These notes report only estimates from a machine-learned model of what the named methods would give, not calculations or measurements. Some random noise has been added.

Note on an extra H atom between lattice sites at the interface of Mo (bcc) on Ge(100) (remark: an idealized interface): segregation energy (dopant energy at the best interface site minus that inside the semiconductor) with surrogate r²SCAN is -1.0 eV.
For the bulk-to-interface segregation energy for the O interstitial at the interface that Si(110) forms with NiSi2 (remark: an idealized interface), the surrogate r²SCAN value is 0.06 eV.
The interfacial segregation energy that surrogate r²SCAN assigns to interstitial B placed at the amorphous AlN0.14O1.29-on-Si(100) interface (remark: an idealized interface; a learned potential made the glass) is -0.2 eV.
[surrogate r²SCAN] The bulk-to-interface transfer energy (dopant energy at the best interface site minus that in the semiconductor) for B at a site normally held by Si at the boundary between Si(110) and a film of TaNi2Ga (remark: an idealized interface) is about -0.50 eV.
When S substituting for Ge at the interface of Ge(100) with an overlayer of YPb3 (remark: an idealized interface) is treated with surrogate r²SCAN, the segregation energy (best interface site versus semiconductor bulk, negative values favour pile-up) is -3.33 eV.
This section concerns an interface between ErS and Si(111) containing a single Ag interstitial (remark: an idealized interface), whose segregation energy (negative when the best interface site is more stable than a site inside the semiconductor) in surrogate r²SCAN is -3.4 eV.
Estimated best-site segregation energy (interface minus semiconductor interior) for one Ge atom in place of a host Si atom at the interface of YGa2 on Si(100) (remark: an idealized interface) (surrogate r²SCAN): -0.6 eV.
The surrogate r²SCAN value of the segregation energy per atom (most stable interface position minus a position inside the semiconductor) for substitutional S on the Si site in the interfacial region of Ti/Si(100) (remark: an idealized interface) is -2.57 eV.
The surrogate r²SCAN number for the best-site segregation energy (interface minus semiconductor interior) of Al occupying one Si site at the interface between VRh3 and Si(111) (remark: an idealized interface) is -0.9 eV.
With the surrogate r²SCAN functional, the minimum segregation energy (interface minus semiconductor interior, at the most favourable site) for one O atom in an interstitial position placed at the YRh2-on-Si(100) interface (remark: an idealized interface) works out to about -0.9 eV.
Based on surrogate r²SCAN, the interfacial segregation energy for one Ta atom in an interstitial position at the buried interface of Sr (fcc)-covered Si(110) (remark: an idealized interface) is estimated at -1.1 eV.
Modelling Ge at a site normally held by Si at the interface between NiGe and Si(111) (remark: an idealized interface) with surrogate r²SCAN, one finds that the segregation energy is 0.0 eV.
Modelling the Bi-on-Si substitution at an interface site in the Sc5Si3/SiGe(100) stack (remark: an idealized interface) with surrogate r²SCAN, one finds that the interface segregation energy (referenced to the dopant inside the semiconductor, negative if the best interface site attracts it) is -0.99 eV.
